Estimated by a model fitted to DFT

formula	theory	remark	work of separation W_sep [J/m^2]
cubic vanadium dihydride (110)/monoclinic alumina(100) junction	estimated r2SCAN+rVV10	this method failed a lab check: work of separation	1.21
Pm-3m HoTl(111) on P63/mmc Ta2AlC(0001)	estimated r2SCAN+rVV10	-	3.24